Estimated by a model fitted to DFT

We ran estimated r²SCAN+rVV10 on Tl(0001) on Co-ended CoSi(111) (FeSi structure) (remark: this method has passed no lab check, and failed one on pairs that react) and found that its separation work is 1.52 J/m^2.
We ran estimated r²SCAN+rVV10 on Fm-3m TiN(100) on P4/mmm MnPt(110) and found that its ideal work of separation (W_sep) is 1.94 J/m^2.
We ran estimated r²SCAN+rVV10 on a Fm3̄m copper(110)/C2/c bismuth dioxide (100) junction (remark: this method failed a lab check: work of separation) and found that its ideal work of separation (W_sep) is 1.37 J/m^2.
When Im-3m Nb(110) on Pnnm NiSb2(010) is calculated with estimated r²SCAN+rVV10, the ideal work of separation (W_sep) is 2.48 J/m^2.